Machine-learning estimates, not calculations

Formula  Space group  Case  Theory  Result
monoclinic zirconia  -  complex formed by a lanthanum atom occupying a zirconium lattice site and a phosphorus atom occupying a zirconium lattice site  surrogate HSE06 hybrid DFT  E_bind (positive = bound) for La_Zr′ + P_Zr′ ⇌ (La_Zr-P_Zr)′′ 0.27 eV
tetragonal strontium titanate  -  complex formed by an iron atom occupying a titanium lattice site and a scandium atom occupying a titanium lattice site  ML-HSE06 hybrid DFT  E_bind (positive = bound) for Fe_Ti^• + Sc_Ti′ + h⁺ ⇌ (Fe_Ti-Sc_Ti)^• 0.17 eV
rutile SnO2  P42/mnm  Ge on Sn's site next to S on O's site  surrogate HSE06 hybrid DFT  E_bind (positive = bound) for neutral defects 0.34 eV
ordered Hf0.5Zr0.5O2  Pc  complex formed by a sodium atom occupying a zirconium lattice site and a zirconium vacancy, an ordered alloy  ML-predicted HSE06 hybrid DFT  E_bind (positive = bound) for n-type limit, E_F = E_c -1.27 eV
zinc-blende gallium arsenide  -  complex formed by a copper atom occupying a gallium lattice site and nitrogen in an interstitial position  ML-predicted HSE06 hybrid DFT  E_bind (positive = bound) for n-type limit, E_F = E_c -0.34 eV
rutile germanium dioxide  -  complex formed by an yttrium atom occupying a germanium lattice site and cobalt in an interstitial position  surrogate HSE06 hybrid DFT  E_bind (positive = bound) for neutral defects 3.84 eV
hexagonal lanthanum oxide  -  complex formed by a beryllium atom occupying a lanthanum lattice site and a nitrogen atom occupying an oxygen lattice site  ML-HSE06 hybrid DFT  E_bind (positive = bound) for Be_La′ + N_O^••• ⇌ (Be_La-N_O)^•• 2.04 eV
c-indium oxide  -  complex formed by a carbon atom occupying an oxygen lattice site and an indium vacancy  ML-estimated HSE06 hybrid DFT  E_bind (positive = bound) for neutral defects 6.47 eV
wurtzite zinc oxide  -  complex formed by a tantalum atom occupying a zinc lattice site and a native zinc interstitial  ML-predicted HSE06 hybrid DFT  E_bind (positive = bound) for n-type limit, E_F = E_c 0.11 eV
diamond-cubic germanium  -  complex formed by substitutional sulfur and oxygen in an interstitial position  ML-HSE06 hybrid DFT  E_bind (positive = bound) for S_Ge^• + O_i^× ⇌ (S_Ge-O_i)^• 0.47 eV
wurtzite gallium nitride  -  complex formed by a cadmium atom occupying a gallium lattice site and chromium in an interstitial position  ML-predicted HSE06 hybrid DFT  E_bind (positive = bound) for Cd_Ga′ + Cr_i^••• ⇌ (Cd_Ga-Cr_i)^•• 1.98 eV
2H-molybdenum disulfide  -  complex formed by a carbon atom occupying a sulfur lattice site and a hafnium atom occupying a molybdenum lattice site  ML-predicted HSE06 hybrid DFT  E_bind (positive = bound) for E_F = E_v + E_g/2 0.2 eV
monoclinic hafnium oxide  -  complex formed by a hafnium vacancy and iron in an interstitial position  estimated HSE06 hybrid DFT  E_bind (positive = bound) for neutral defects 6.93 eV
β-gallium oxide  C2/m  complex formed by a silver atom occupying a gallium lattice site and an indium atom occupying a gallium lattice site  surrogate HSE06 hybrid DFT  E_bind (positive = bound) for E_F = E_v + E_g/2 0.01 eV
zircon-type ZrSiO4  -  complex formed by a strontium atom occupying a silicon lattice site and an yttrium atom occupying a zirconium lattice site  ML-HSE06 hybrid DFT  E_bind (positive = bound) for neutral defects 1.27 eV
2H-tungsten diselenide  -  complex formed by a lanthanum atom occupying a tungsten lattice site and vanadium in an interstitial position  ML-HSE06 hybrid DFT  E_bind (positive = bound) for neutral defects 2.41 eV
zinc-blende ZnS  F-43m  Ge on Zn's site next to interstitial Fe  estimated HSE06 hybrid DFT  E_bind (positive = bound) for Ge_Zn^× + Fe_i^• ⇌ (Ge_Zn-Fe_i)^• 0.49 eV
diamond cubic silicon  Fd-3m  complex formed by sodium in an interstitial position and oxygen in an interstitial position  surrogate HSE06 hybrid DFT  E_bind (positive = bound) for neutral defects 0.35 eV
rock-salt magnesium oxide  -  complex formed by a potassium atom occupying a magnesium lattice site and copper in an interstitial position  estimated HSE06 hybrid DFT  E_bind (positive = bound) for K_Mg′ + Cu_i^•• ⇌ (K_Mg-Cu_i)^• 0.98 eV
wurtzite aluminum nitride  P6_3mc  complex formed by a scandium atom occupying an aluminum lattice site and a tin atom occupying an aluminum lattice site  ML-estimated HSE06 hybrid DFT  E_bind (positive = bound) for Sc_Al^× + Sn_Al^• ⇌ (Sc_Al-Sn_Al)^• -0.02 eV
cuprite (cuprous oxide)  -  complex formed by a tungsten atom occupying a copper lattice site and a zirconium atom occupying a copper lattice site  ML-estimated HSE06 hybrid DFT  E_bind (positive = bound) for W_Cu^• + Zr_Cu^• ⇌ (W_Cu-Zr_Cu)^•• -0.31 eV
cubic boron arsenide  F-43m  complex formed by a barium atom occupying a boron lattice site and a magnesium atom occupying a boron lattice site  surrogate HSE06 hybrid DFT  E_bind (positive = bound) for Ba_B′ + Mg_B′ ⇌ (Ba_B-Mg_B)′′ -0.06 eV
2H-tungsten disulfide  P6_3/mmc  complex formed by a molybdenum atom occupying a tungsten lattice site and a silicon atom occupying a tungsten lattice site  surrogate HSE06 hybrid DFT  E_bind (positive = bound) for Mo_W^× + Si_W′ ⇌ (Mo_W-Si_W)′ -0.13 eV
zinc-blende indium phosphide  -  complex formed by a boron atom occupying an indium lattice site and a rhenium atom occupying an indium lattice site  ML-estimated HSE06 hybrid DFT  E_bind (positive = bound) for neutral defects -0.02 eV
theta-alumina  -  complex formed by a fluorine atom occupying an oxygen lattice site and chlorine in an interstitial position  estimated HSE06 hybrid DFT  E_bind (positive = bound) for F_O^• + Cl_i′ ⇌ (F_O-Cl_i)^× 1.7 eV
InGaZnO4 (IGZO)  P2/m  complex formed by an indium-on-gallium antisite defect and a lanthanum atom occupying a gallium lattice site, an ordered alloy  estimated HSE06 hybrid DFT  E_bind (positive = bound) for neutral defects 0.02 eV
h-BN  P63/mmc  Ti on B's site next to interstitial Ni  ML-HSE06 hybrid DFT  E_bind (positive = bound) for Ti_B^• + Ni_i^• ⇌ (Ti_B-Ni_i)^•• -0.42 eV
4H-silicon carbide  -  complex formed by fluorine in an interstitial position and nickel in an interstitial position  ML-HSE06 hybrid DFT  E_bind (positive = bound) for n-type limit, E_F = E_c 0.34 eV
zinc-blende cadmium telluride  F-43m  complex formed by a lanthanum atom occupying a cadmium lattice site and beryllium in an interstitial position  surrogate HSE06 hybrid DFT  E_bind (positive = bound) for La_Cd^• + Be_i^× ⇌ (La_Cd-Be_i)^• 0.23 eV
sinoite (disilicon dinitride oxide)  -  complex formed by a hafnium atom occupying a silicon lattice site and a selenium atom occupying a nitrogen lattice site  ML-estimated HSE06 hybrid DFT  E_bind (positive = bound) for p-type limit, E_F = E_v 0.21 eV
rutile titanium dioxide  -  complex formed by a potassium atom occupying a titanium lattice site and a molybdenum atom occupying a titanium lattice site  ML-predicted HSE06 hybrid DFT  E_bind (positive = bound) for K_Ti′ + Mo_Ti^•• ⇌ (K_Ti-Mo_Ti)^• 0.26 eV